compound	symmetry	case	functional	remark	result
Li₂Zr₆O₁₃	C2/m	substitutional Ni on the Li site, in the growth that favours it most	ML-r2SCAN with HSE06 band edges	further charges may be stable	defect formation energy with E_F halfway between the VBM and CBM 0.38 eV
Td-MoTe₂/ML α-In₂Se₃ (tetrahedral indium down)	-	-	ML-r2SCAN+rVV10	-	unrelaxed work of separation W_sep 0.24 J/m2
Na8Sb2Se	Immm	-	ML-r2SCAN+rVV10	-	E_f -0.71 eV atom⁻¹
copper(100) [Fm3̄m] on a lead sulfide (100) [Fm3̄m] substrate	-	-	ML-r2SCAN+rVV10	this method failed a lab check	work of separation 1.29 J/m2
Ba2Al3F12	P-1	-	ML-r2SCAN	-	hole effective mass m_h* 12.4 m₀
Ca2AlCoO5	Ima2	O and Ca on each other's sites, charge: 0	ML-r2SCAN	-	swap energy ΔE_swap for two nearby atoms 6.32 eV
CdSiAs₂ (cadmium silicon diarsenide)	I4̄2d	interstitial Al, in the growth that favours it most	ML-r2SCAN with HSE06 band edges	further charges may be stable	defect formation energy with E_F halfway between the VBM and CBM 3.36 eV
La5ThPt2Au	P63/mmc	-	ML-r2SCAN	-	rigidity modulus 15.1 GPa
Si₃Ag/zirconia interface	-	-	ML-r2SCAN	a learned potential made the glass; this method failed a lab check	effective work function 3.83 eV
ScSbO4	P2/c	Sb on Sc's site	ML-DD-RSH-CAM	further charges may be stable	E(0/-) - E_VBM 5.79 eV
Fm-3m SrF2(110) on P4/nmm BaZrN2(001)	-	-	ML-r2SCAN+rVV10 with HSE06 band edges	-	valence band offset (SrF₂ relative to BaZrN₂) -5.74 eV
Pd5Pt2Al	Pbam	-	ML-r2SCAN	-	ω_p 4.24 eV
SrBe₂Sb₂	P3̄m1	missing Be atom	ML-r2SCAN+rVV10 with HSE06 band edges	further charges may be stable	E(0/-) - E_VBM 0.00 eV
PdBi₂/ML α-In₂Se₃ (octahedral indium down)	-	-	ML-r2SCAN+rVV10 with HSE06 band edges	this method failed a lab check	Schottky barrier Φ_n -0.50 eV
IrGa on top of c-BN(001)	-	-	ML-r2SCAN with HSE06 band edges	this method failed a lab check	Schottky barrier Φ_n 3.35 eV
Ca₂Ir₃O₈	R3̄m	-	ML-DD-RSH-CAM with spin-orbit coupling	-	predicted VBM–CBM gap 1.90 eV
RbKCdCl4	I4mm	-	ML-r2SCAN+rVV10	-	hole effective mass m_h* 1.83 m₀
C₁₂H₈N₂O₆U	Cc	-	ML-r2SCAN+rVV10	-	rigidity modulus 8.2 GPa
amorphous Hf85Al15 oxide	-	-	ML-r2SCAN with HSE06's shift	a learned potential made the glass; this method failed a lab check	predicted Tauc gap 5.53 eV
B₂₁Fe₁₅Si₁₆Zr₄₈ amorphous alloy	-	-	ML-r2SCAN	a learned potential made the glass	formation energy relative to the pure elements -0.35 eV atom⁻¹
amorphous Si23Te14Sn11Se52	-	-	ML-r2SCAN with HSE06's shift	a learned potential made the glass; this method failed a lab check	predicted Tauc gap 1.56 eV
a-S₁₃Se₄₃Sn₄₄	-	-	ML-r2SCAN+rVV10	a learned potential made the glass	tensile modulus 25.0 GPa
AlSi2	I4/mmm	-	ML-r2SCAN	-	compression modulus 87 GPa
Bi₂O₃ (bismuth sesquioxide)	Pnma	(010)-oriented surface	ML-r2SCAN	-	VBM depth below vacuum 5.31 eV